A fitted model's guesses for real and hypothetical materials

| Crystal | Space group | Case | Method | Remark | Result |
|---|---|---|---|---|---|
| Rb6Tl6At2Br5F5 | Cmc2_1, no. 36 | (010)-oriented surface | ML-r²SCAN+rVV10 | - | surface energy γ 0.22 J/m2 |
| Sc2Ti6O | P-3m1, no. 164 | - | ML-r²SCAN | - | ω_p 2.04 eV |
| amorphous SnTeSe (atomic ratio Sn:Te:Se = 29:6:65) | - | - | ML-r²SCAN+rVV10 | a learned potential made the glass | E_form -0.22 eV/atom |
| Mo(110)/BiOCl(001) interface | - | - | ML-r²SCAN+rVV10 with HSE06 band edges | - | n-type barrier height -0.10 eV |